Within ML-DFT-r2SCAN, In and Ga on each other's sites in ScIn2GaP4 (P-1) (charge: 0) is found to have a formation energy of a pair of neighbouring anti-site defects of -0.2 eV.
Within ML-DFT-r2SCAN, the Ga–Ni antisite pair in Ni₁₅Zn₄Ga (P4/mmm) (charge: 0) is found to have a formation energy of a pair of neighbouring anti-site defects of 0.1 eV.